Machine-learning estimates, not calculations

{"formula": "Pbcn V2C(110) on Fm-3m LaN(100)", "xc": "ML-r2SCAN+rVV10", "remark": "this method failed a lab check: work of separation", "work of separation [J/m²]": 2.8}
{"formula": "Pnma Ba3GeO(010) on Fm-3m TbN(100)", "xc": "ML-r2SCAN+rVV10", "work of separation [J/m²]": 0.8}
{"formula": "orthorhombic MoP₂ (021) covered by tetragonal HfSiS (001)", "xc": "ML-r2SCAN+rVV10", "work of separation [J/m²]": 0.5}
{"formula": "antiperovskite Ti₃InN (100) covered by tetragonal Ni₃P (110)", "xc": "ML-r2SCAN+rVV10", "work of separation [J/m²]": 3.8}
{"formula": "cubic RbBr (100) covered by hexagonal NbSi₂ (101̄0)", "xc": "ML-r2SCAN+rVV10", "remark": "this method failed a lab check: work of separation", "work of separation [J/m²]": 0.7}
{"formula": "Zn (0001)/Zr-terminated ZrB₂ (0001)", "xc": "ML-r2SCAN+rVV10", "remark": "this method has passed no lab check, and failed one on pairs that react", "work of separation [J/m²]": 3.2}
{"formula": "orthorhombic PbBr₂ (100) covered by rhombohedral Ni₃C (011̄2)", "xc": "ML-r2SCAN+rVV10", "remark": "this method failed a lab check: work of separation", "work of separation [J/m²]": 1.1}
{"formula": "cubic CsBr (110) covered by rhombohedral NiCl₂ (0001)", "xc": "ML-r2SCAN+rVV10", "work of separation [J/m²]": 0.2}